Estimated by a model fitted to DFT

Compound; Theory; Remark; Work of separation (WoS) [J/m²]
Co (10-10) [P63/mmc]/UO3 (110) [Pm-3m]; estimated r²SCAN+rVV10; this method failed a lab check: work of separation; 1.88
NbSe2 (0001) [P63/mmc]/V (110) [Im-3m]; estimated r²SCAN+rVV10; -; 2.85
Fm-3m Al(111) on Pnma IrGe(011); estimated r²SCAN+rVV10; -; 2.55
Sb (0001) [R-3m]/BaO2 (001) [I4/mmm]; estimated r²SCAN+rVV10; this method failed a lab check: work of separation; 0.39
HfMo2 (110) [Fd-3m]/Si (110) [Fd-3m]; estimated r²SCAN+rVV10; this method failed a lab check: work of separation; 4.59
Hf2Ge (101) [I4/mcm]/ZnGa2S4 (100) [I-4]; estimated r²SCAN+rVV10; this method failed a lab check: work of separation; 1.52
LaGa2 (0001) [P6/mmm]/Pm (0001) [P63/mmc]; estimated r²SCAN+rVV10; -; 2.59
Ni3N (11-21) [P6322]/TiGe2 (111) [Fddd]; estimated r²SCAN+rVV10; -; 3.09